Estimates for ideal, clean interfaces

Formula; Theory; Remark; Work of separation [J/m²]
bcc Nb(100) on top of fcc Cu(100); ML-estimated r2SCAN+rVV10; -; 3.25
tetragonal Cu2CdSiTe4(103) on top of cubic AgCl(100); ML-estimated r2SCAN+rVV10; -; 0.48
Li(110) on SrHfO3(001) (orthorhombic perovskite structure); ML-estimated r2SCAN+rVV10; this method failed a lab check: a work of adhesion's change between two substrates; 1.2
tetragonal SrS2(001) on top of cubic BaZrO3(110); ML-estimated r2SCAN+rVV10; -; 1.15